Predictions of a model fitted to DFT for materials that may not exist

compound; space group; system; theory; remark; result
omega-Hf; -; Pt at infinite dilution; ML-r2SCAN; -; heat of solution ΔH_sol from the pure element -1.02 eV
Si3H7ClN8; P-1; -; ML-r²SCAN+rVV10; -; mh* 6.5 m0
bilayer Y2Se2S; -; -; ML-r²SCAN+rVV10; this method failed a lab check; work of separation 0.279 J/m^2
Cu3Au(111) on ZrO2-ended BaZrO3(001) (cubic perovskite structure); -; -; ML-r²SCAN+rVV10 with HSE06 band edges; -; Schottky barrier to the conduction band 1.85 eV
SrLaBi18N18; Amm2; (010) surface; ML-r²SCAN+rVV10; -; WF 3.47 eV
In8Ga3SbAs12; P1, no. 1; (01-1) slab; ML-r2SCAN; -; E_surf 0.53 J/m^2
Sr5BaS6; Pmm2; -; ML-r2SCAN; -; mean κ_lat at room temperature with no phonon–isotope scattering (r2SCAN phonon BTE) 6.2 W/mK
BaPd (010)/cubic ZnS (110) interface; -; -; ML-r²SCAN+rVV10; this method failed a lab check; work of separation 0.89 J/m^2